Estimated by a model fitted to DFT

Crystal & Space group & Case & Method & Result \\
\hline
monoclinic HfO2 & - & K on Hf's site next to W on Hf's site & surrogate HSE06 & binding energy with pair and constituents neutral 4.76 eV \\
bulk 2H-MoS2 & - & complex of a missing Mo atom and a Li atom at an interstitial site & ML-HSE06 & charge-conserving binding energy for v_Mo(-2) + Li_i(+1) → v_Mo–Li_i(-1) 1.33 eV \\
hafnon, HfSiO4 & - & potassium on the hafnium site beside carbon in place of one silicon atom & ML-HSE06 & binding energy (positive if they attract) (C_Si(+2) + K_Hf(+1) → C_Si–K_Hf(+3)) 0.83 eV \\
monoclinic ZrO2 & - & In_Zr-Ti_Zr complex & ML-predicted HSE06 & binding energy (attraction positive) for In_Zr(-1) + Ti_Zr(-1) → In_Zr–Ti_Zr(-2) -0.13 eV \\
α-quartz SiO2 & - & B on Si's site next to Be on Si's site & ML-HSE06 & binding energy in the neutral charge state 1.76 eV \\
wurtzite AlN & - & substitutional Mn on the Al site and Na occupying one Al site on neighbouring sites & surrogate HSE06 & stabilization energy of the pair in Mn_Al(0) + Na_Al(-2) → Mn_Al–Na_Al(-2) 0.4 eV \\
diamond (C) & - & 1NN complex of an extra Cr atom between lattice sites with substitutional Si on the C site & ML-predicted HSE06 & binding energy of the complex formed via Si_C(0) + Cr_i(-1) → Si_C–Cr_i(-1) 0.93 eV \\
CaF2 & Fm-3m & Si in place of one Ca atom next to a F_i interstitial & surrogate HSE06 & binding energy in the neutral charge state 5.01 eV \\
anatase TiO2 & - & Y on the Ti sublattice with substitutional S on the O site as its nearest neighbour & ML-predicted HSE06 & binding energy (attraction positive) for S_O(0) + Y_Ti(-1) → S_O–Y_Ti(-1) -0.11 eV \\
3C-GaP & - & Ba replacing a Ga atom paired with Cd on the Ga site & ML-HSE06 & complex binding energy, Ba_Ga(0) + Cd_Ga(-1) → Ba_Ga–Cd_Ga(-1) 0.17 eV \\
3C-SiC & - & substitutional C on the Si site directly beside Co substituting for Si & ML-estimated HSE06 & binding energy, neutral complex from neutral partners 0.31 eV \\
2H-WS2 & - & single Br atom replacing S paired with a vacant W site at nearest-neighbour distance & ML-predicted HSE06 & association energy for Br_S(+1) + v_W(-1) → Br_S–v_W(0) 1.26 eV \\
sinoite (Si2N2O) & - & Sn_Si-Sn_Si pair & surrogate HSE06 & binding energy of the pair in charge state -2 0.37 eV \\
rock-salt MgO & - & Na on Mg's site next to Nb on Mg's site & ML-estimated HSE06 & complex binding energy for total charge 0 0.49 eV \\
α-alumina & No. 167 & vanadium interstitial next to zirconium substituting for aluminum & surrogate HSE06 & binding energy (positive if they attract) (Zr_Al(0) + vanadium_i(+1) → Zr_Al–vanadium_i(+1)) 1.23 eV \\
wurtzite GaN & - & nearest-neighbor pair of an extra, interstitial Ga atom and Li on the Ga site & ML-HSE06 & binding energy of the +1 complex 5.58 eV \\
zinc-blende GaSb & - & Cu-on-Ga substitution directly beside one K atom in an interstitial position & estimated HSE06 & binding energy when E_F lies at the conduction band's bottom 0.65 eV \\
Si-I & - & O atom occupying a Si site next to a Ni_i interstitial & estimated HSE06 & binding energy, neutral complex from neutral partners 0.88 eV \\
quartz-type GeO2 & - & Ga on Ge's site next to interstitial K & surrogate HSE06 & binding energy (positive if they attract) (Ga_Ge(0) + K_i(+1) → Ga_Ge–K_i(+1)) 0.5 eV \\
rhombohedral LaAlO3 & - & Ni_i defect directly beside interstitial O & surrogate HSE06 & binding energy (positive if they attract) (Ni_i(+3) + O_i(0) → Ni_i–O_i(+3)) 0.38 eV \\
cubic Sc2O3 & Ia-3 & La substituting for Sc and N at an interstitial site on neighbouring sites & estimated HSE06 & binding energy (positive if they attract) (Fermi level at the conduction band's bottom) 0.66 eV \\
wurtzite ZnO & - & Ge on Zn's site next to interstitial C & estimated HSE06 & neutral binding energy 0.98 eV \\
germanium & - & Li_i-Li_i pair & estimated HSE06 & binding energy (positive if they attract) (Fermi level at the valence band's top) -0.24 eV \\
bixbyite Y2O3 & - & nearest-neighbour pair of Zn on the Y sublattice and the Zn_Y substitutional defect & estimated HSE06 & binding energy (positive if they attract) (Fermi level at the conduction band's bottom) -0.92 eV \\
SiGe, ordered as zinc blende (the real alloy is random) & - & Ag on Si's site next to B on Ge's site & surrogate HSE06 & fixed-charge binding energy for Ag_Si(+1) + B_Ge(-1) → Ag_Si–B_Ge(0) 0.57 eV \\
antiferrodistortive SrTiO3 & - & Ga_Sr substitution paired with an O interstitial & ML-predicted HSE06 & binding energy for all-neutral constituents 1.21 eV \\
In0.5Ga0.5As, with In and Ga in alternate (001) planes (the real alloy is mostly random) & - & nearest-neighbour configuration of substitutional Ge on the Ga site and Ca at a site normally held by In & estimated HSE06 & energy released by the reaction Ca_In(-1) + Ge_Ga(+1) → Ca_In–Ge_Ga(0) 0.27 eV \\
zinc-blende GaAs & - & complex of a Co atom at an interstitial site and a Cr_i interstitial & ML-estimated HSE06 & neutral binding energy 0.39 eV \\
zinc-blende ZnTe & - & nearest-neighbor pair of hafnium at a zinc site and gallium on the zinc site & ML-HSE06 & binding energy for E_F pinned at the conduction band's bottom -0.15 eV \\
bixbyite In2O3 & Ia-3 & Ca on In's site next to Si on In's site & ML-HSE06 & pair binding energy (Ca_In(0) + Si_In(+1) → Ca_In–Si_In(+1)) 0.76 eV \\
tetragonal rutile SnO2 & - & B replacing a Sn atom next to an O_i interstitial & ML-HSE06 & binding energy of the complex formed via B_Sn(0) + O_i(+1) → B_Sn–O_i(+1) 2.14 eV \\
monoclinic Ga2O3 & - & Be_Ga-Na_Ga pair & ML-estimated HSE06 & binding energy of the neutral pair 1.1 eV \\